Calculated results with some random noise added

wurtzite gallium(III) nitride (P63mc), interstitial antimony (Sb_i) diffusion, +3 charge state by approximate r2SCAN meta-GGA (remark: In r2SCAN another form that isn't compact lies up to 0.1 eV below the one that the barrier counts from) → migration barrier within the (0 0 1) plane 1.38 eV